According to ML-r2SCAN+D3, melt-quenched amorphous S-As-Ge (28 at.% As and 24 at.% Ge, balance S) (remark: a learned potential made the glass) has an estimated gap without tail states of 1.82 eV.
According to ML-r²SCAN, the Zr4Al2C5(0001) surface (P-3m1) has a work function of 3.84 eV.
At the ML-r²SCAN level, amorphous Sb40As42Se18 (remark: a learned potential made the glass) shows a static dielectric constant of 31.5.
At the ML-r²SCAN level, Rh3Zn on amorphous Al2O3 (remark: a learned potential made the glass; this method failed a lab check) shows an effective work function of 4.56 eV.
According to ML-GGA-PBEsol, Sr2PdP2 (C2/m) has an estimated band gap of 0.00 eV.
According to ML-r2SCAN+rVV10, the La4AuI5(20-1) surface (C2/m) has a work function of 3.34 eV.
At the ML-r2SCAN+rVV10 level, ScTaO4(110) grown on monoclinic Ga2O3(100) (remark: this method failed a lab check) shows a work of separation of 1.17 J/m².
At the ML-r2SCAN+rVV10 level, melt-quenched amorphous gallium zinc silicon oxide (Zn/(Ga+Zn+Si) = 0.39, Si/(Ga+Zn+Si) = 0.12) (remark: a learned potential made the glass) shows a Young's modulus of 95 GPa.
At the ML-r²SCAN level, Y5Sn4Bi5Te5O5 (R-3) shows a shear modulus of 19.6 GPa.
At the ML model of the study of a defect (r2SCAN+rVV10, against HSE06's band edges) level, an O_i center in Bi4SiSe7 (P-3m1) (remark: further charges may be stable) shows a defect's formation energy in mid-gap, under the growth that favours it of 1.13 eV.
At the ML-HSE06 level, Ba3Y(AcO3)3 (R-3) shows an electronic permittivity of 3.65.
According to ML-r2SCAN+D3, melt-quenched amorphous As-Se-Te (26 at.% Se and 10 at.% Te, balance As) (remark: a learned potential made the glass) has a formation energy of 0.07 eV/atom.